Bi4Sn3O12 (P1)
functional: ML-r²SCAN
longitudinal g_max: 38 mV m/N

ordered MgSe0.75S0.25 (Pmn21)
functional: ML-r²SCAN+rVV10 and r²SCAN
longitudinal g_max: 156 mV m/N

K2Ca2(SiO3)3 (R3)
functional: ML-r²SCAN
longitudinal g_max: 59 mV m/N

CaTiGe3O9 (P-6c2)
functional: ML-r²SCAN
longitudinal g_max: 7 mV m/N

BaAg2SiSeS3 (P1)
functional: ML-r²SCAN+rVV10 and r²SCAN
longitudinal g_max: 53 mV m/N

NaSrBe2(BO3)2F (Cc)
functional: ML-r²SCAN
longitudinal g_max: 57 mV m/N

Ag4TiSe4 (silver titanium selenide) (I-42m)
functional: ML-r²SCAN
longitudinal g_max: 137 mV m/N

CoInS (Pca21)
functional: ML-r²SCAN
longitudinal g_max: 19 mV m/N